Surrogate-model predictions

crystal  method  remark  ideal work of separation [J m-2]
P6/mmm ThNi2(0001) on Im-3m W(100)  surrogate r²SCAN+rVV10  -  5.59
AuSn₄(010) (Ccce)/MgAg(100) (Pm-3m)  surrogate r²SCAN+rVV10  -  1.46
Pd₇Se₄(010) (P2₁2₁2)/FePt(101) (P4/mmm)  surrogate r²SCAN+rVV10  -  2.27
P63/mmc Li3P(0001) on Fm-3m Cs2PbCl6(111)  surrogate r²SCAN+rVV10  -  1.32
P63/mmc Ti2AlC(0001) on I4/mcm Fe2B(001)  surrogate r²SCAN+rVV10  -  5.13
FePt(001) (P4/mmm)/LaRh(010) (Cmcm)  surrogate r²SCAN+rVV10  -  2.72
Hf(0001)/HfSiO₄(101) interface  surrogate r²SCAN+rVV10  this method failed a lab check: a work of adhesion's change between two substrates  1.97
BaSnO₃(100) (Pm-3m)/Ba₂BiSbO₆(10-14) (R-3)  surrogate r²SCAN+rVV10  -  1.46
Fm-3m YB12(111) on P63/mmc Pt2Si3(0001)  surrogate r²SCAN+rVV10  -  2.99
VN(100) (Fm-3m)/Ca₂AsI(10-14) (R-3m)  surrogate r²SCAN+rVV10  this method failed a lab check: work of separation  0.85
CuAu(101)/Sc₂O₃(110) interface  surrogate r²SCAN+rVV10  this method failed a lab check: a work of adhesion's change between two substrates  0.97
V₈N(100) (P4₂/mnm)/CuSe₂(010) (Pnnm)  surrogate r²SCAN+rVV10  -  4.58